Machine-learning estimates, not calculations

m-HfO$_2$, complex of tungsten incorporated on the hafnium sublattice and an interstitial vanadium atom by surrogate HSE06 → pair binding energy (energy released on pairing) for neutral pair from neutral constituents 0.76 eV
hexagonal La2O3 (space group P-3m1), La vacancy beside C in place of one O atom by ML-predicted HSE06 → energy released by the reaction C_O(-2) + v_La(-3) → C_O–v_La(-5) -0.99 eV
α-quartz SiO2, nearest-neighbor pair of P at an O site and B replacing a Si atom by ML-estimated HSE06 → complex binding energy for total charge -1 0.9 eV
rhombohedral LaAlO3, Si_O substitution next to interstitial Ni by estimated HSE06 → binding energy at E_F = mid-gap 1.12 eV
diamond cubic silicon (space group Fd-3m), complex formed by substitutional N and vanadium in an interstitial position by ML-estimated HSE06 → binding energy of the complex (Fermi energy at the valence band edge, positive means attraction) 0.99 eV
bixbyite In2O3, I at a site normally held by O and the Li interstitial on neighbouring sites by ML-HSE06 → binding energy of the +4 complex -0.68 eV
Hf0.5Zr0.5O2 in hafnia's polar orthorhombic form, with Hf and Zr in alternate (001) planes, Ca-on-Zr substitution immediately neighbouring In substituting for Hf by surrogate HSE06 → binding energy for Ca_Zr(0) + In_Hf(-1) → Ca_Zr–In_Hf(-1) 0.43 eV
4H-SiC, nitrogen atom occupying a carbon site paired with tellurium replacing a silicon atom by ML-estimated HSE06 → binding energy associated with N_C(+1) + Te_Si(0) → N_C–Te_Si(+1) 1.12 eV
m-ZrO2, Nb-on-Zr substitution in the first coordination shell of K substituting for Zr by ML-predicted HSE06 → binding energy of the neutral pair 3.27 eV
diamond-cubic Ge (space group Fd-3m), N on Ge's site next to Te on Ge's site by estimated HSE06 → binding energy of the pair in charge state +1 1.77 eV
quartz-type GeO2, V_O defect and Ti occupying one Ge site on neighbouring sites by ML-HSE06 → binding energy when E_F lies at the conduction band's bottom -0.41 eV
hexagonal GaN, substitutional Ca on the Ga sublattice next to a Ge atom occupying a Ga site by estimated HSE06 → binding energy, neutral complex from neutral partners 3.27 eV
alpha-Al2O3, Se atom occupying an O site beside Ge at an Al site by surrogate HSE06 → reaction energy gain for Ge_Al(-3) + Se_O(0) → Ge_Al–Se_O(-3) 1.05 eV
β-Si3N4, Nb on Si's site next to Se on N's site by ML-estimated HSE06 → charge-neutral pair binding energy 2.26 eV
β-Ga2O3, Mo on Ga's site next to interstitial Na by ML-HSE06 → charge-neutral pair binding energy 0.09 eV
hexagonal BN, one K atom in place of a host B atom directly beside La substituting for B by ML-HSE06 → binding energy (positive if they attract) (between neutral defects) 2.34 eV
bixbyite Y2O3, Lu on Y's site next to interstitial Cl by ML-HSE06 → binding energy for all-neutral constituents 0.19 eV
CuAu-I ordered InGaAs2, nearest-neighbor pair of a Hf_Ga substitution and barium on the indium site, an ordered alloy by surrogate HSE06 → binding energy (Fermi level at mid-gap) 0.26 eV
rutile (TiO2), C at a Ti site paired with a Cr_i interstitial by ML-predicted HSE06 → binding energy of the complex formed via C_Ti(0) + Cr_i(0) → C_Ti–Cr_i(0) 1.36 eV
diamond, gold on the carbon site paired with sulfur in place of one carbon atom by ML-HSE06 → pair binding energy at total charge 0 4.7 eV
zinc-blende SiGe, O_Si-F_i complex, an ordered alloy by ML-HSE06 → binding energy, neutral complex from neutral partners 1.97 eV
molybdenite (MoS2) (space group P63/mmc), Ga on Mo's site next to K on Mo's site by ML-predicted HSE06 → binding energy at E_F = the valence band's top 1.65 eV
wurtzite ZnO (space group P63mc), 1NN complex of one Ti atom in place of a host Zn atom with an extra Cr atom between lattice sites by ML-HSE06 → binding energy evaluated at the conduction band's bottom 0.39 eV